Machine-learning estimates, not calculations

Formula, Space group, Case, Theory, Remark, Result
wurtzite ZnO, P63mc, As on O's site next to interstitial Cu, estimated DFT-HSE06, shallow levels aren't counted, trap level Et − Ev (+1/0) 1.38 eV
tetragonal SrTiO3, I4/mcm, complex formed by Ca substituting for Sr and an interstitial Cl atom (Ca_Sr–Cl_i), estimated DFT-HSE06, shallow levels aren't counted, trap level Et − Ev (0/−1) 2.62 eV
4H-SiC, P63mc, Be on Si's site next to Br on C's site, ML-estimated DFT-HSE06, shallow levels aren't counted, trap level Et − Ev (+1/0) 2.6 eV
wurtzite AlN, -, complex formed by As substituting for N and Zr substituting for Al (As_N–Zr_Al), ML-predicted DFT-HSE06, shallow levels aren't counted, trap level Et − Ev (0/−1) 4.97 eV
zincblende GaAs, -, complex formed by Ag substituting for Ga and Si substituting for As (Ag_Ga–Si_As), ML-estimated DFT-HSE06, shallow levels aren't counted, trap level Et − Ev (0/−1) 0.05 eV
diamond cubic Si, Fd-3m, complex formed by Al at a substitutional site and Pd at a substitutional site (Al_Si–Pd_Si), surrogate DFT-HSE06, shallow levels aren't counted, trap level Et − Ev (+1/0) 0.38 eV
2H-MoS2, -, complex formed by Hf substituting for Mo and Sc substituting for Mo (Hf_Mo–Sc_Mo), estimated DFT-HSE06, shallow levels aren't counted, trap level Et − Ev (−2/−3) 1.16 eV
2H-WSe2, -, complex formed by Mg substituting for W and an interstitial H atom (Mg_W–H_i), surrogate DFT-HSE06, shallow levels aren't counted, trap level Et − Ev (0/−1) 0.24 eV
tetragonal HfSiO4, I41/amd, complex formed by Sr substituting for Si and Y substituting for Hf (Sr_Si–Y_Hf), surrogate DFT-HSE06, shallow levels aren't counted, trap level Et − Ev (−1/−2) 2.33 eV
A-La2O3, -, complex formed by As substituting for La and B substituting for La (As_La–B_La), ML-estimated DFT-HSE06, shallow levels aren't counted, trap level Et − Ev (0/−2) 3.8 eV
cubic ZnS, -, complex formed by Ta substituting for Zn and W substituting for Zn (Ta_Zn–W_Zn), estimated DFT-HSE06, shallow levels aren't counted, trap level Et − Ev (+1/0) 2.56 eV
anatase TiO2, I41/amd, complex formed by Si substituting for O and an interstitial K atom (Si_O–K_i), ML-DFT-HSE06, shallow levels aren't counted, trap level Et − Ev (+7/+5) 2.21 eV
cubic AlAs, -, complex formed by Ti substituting for Al and an interstitial Cl atom (Ti_Al–Cl_i), ML-estimated DFT-HSE06, shallow levels aren't counted, trap level Et − Ev (+2/+1) 0.53 eV
cubic C, Fd-3m, complex formed by an interstitial Cr atom and an interstitial H atom (Cr_i–H_i), ML-estimated DFT-HSE06, shallow levels aren't counted, trap level Et − Ev (+2/+1) 0.32 eV
monoclinic HfZrO4, Pc, "complex formed by C substituting for O and In substituting for Hf (C_O–In_Hf), chemically ordered alloy", surrogate DFT-HSE06, shallow levels aren't counted, trap level Et − Ev (−1/−3) 3.32 eV
cubic Sc2O3, Ia-3, Mn on Sc's site next to interstitial H, estimated DFT-HSE06, shallow levels aren't counted, trap level Et − Ev (+3/+2) 0.49 eV
cubic CaF2, -, complex formed by Lu substituting for Ca and Sc substituting for Ca (Lu_Ca–Sc_Ca), ML-predicted DFT-HSE06, shallow levels aren't counted, trap level Et − Ev (+1/0) 7.97 eV
corundum (Al2O3), -, complex formed by Fe substituting for Al and Ga substituting for Al (Fe_Al–Ga_Al), surrogate DFT-HSE06, shallow levels aren't counted, trap level Et − Ev (−3/−4) 8.09 eV
zincblende SiGe, -, "complex formed by Zn substituting for Ge and a Si monovacancy (Zn_Ge–V_Si), chemically ordered alloy", ML-DFT-HSE06, shallow levels aren't counted, trap level Et − Ev (−1/−2) 0.69 eV
beta-Ga2O3, C2/m, complex formed by an interstitial Co atom and an interstitial F atom (Co_i–F_i), ML-predicted DFT-HSE06, shallow levels aren't counted, trap level Et − Ev (+1/0) 2.95 eV
monoclinic HfO2, -, complex formed by an interstitial Be atom and an interstitial H atom (Be_i–H_i), ML-DFT-HSE06, shallow levels aren't counted, trap level Et − Ev (+1/−1) 4.88 eV
wurtzite GaN, P63mc, In on Ga's site next to a vacancy of N, ML-DFT-HSE06, shallow levels aren't counted, trap level Et − Ev (0/−1) 3.19 eV
quartz-type GeO2, -, complex formed by Cu substituting for Ge and Ga substituting for Ge (Cu_Ge–Ga_Ge), ML-predicted DFT-HSE06, shallow levels aren't counted, trap level Et − Ev (−3/−4) 4.85 eV
m-ZrO2, -, complex formed by Fe substituting for Zr and Na substituting for Zr (Fe_Zr–Na_Zr), ML-DFT-HSE06, shallow levels aren't counted, trap level Et − Ev (−4/−5) 4.02 eV